Machine-learning estimates for known or invented materials (not calculations)

We ran ML-r2SCAN on V in Ir at 800 K and found that its free energy of segregation to grain boundaries is -0.13 eV. We ran ML-r2SCAN+rVV10 on K2H2Te (No. 15) and found that its estimated band gap is 3.58 eV. When V2NiO6 (No. 162) is calculated with ML-r2SCAN+U, the hole mass is 2.44 m_e. When Ni2Si2AsP3 (No. 5) is calculated with ML-r2SCANh, the formation energy is -0.30 eV/atom.